| Compound | Space group | Method | Result |
|---|---|---|---|
| orthorhombic Cu₂SiS₃ | #36 | ML-r2SCAN | stiffness coefficient c33 168 GPa |
| monoclinic Ba₁₀Y₂As₃Se₂₁ | #8 | ML-r2SCAN+rVV10 | Young's modulus E 45 GPa |
| orthorhombic SrAc₃S₃ClO₂ | #26 | ML-HSE06 | magnetization M 0.00 Bohr magnetons per atom |
| cubic Mg₂TiAg | #225 | ML-r2SCAN | unscreened free-electron (Drude) plasma energy 3.0 eV |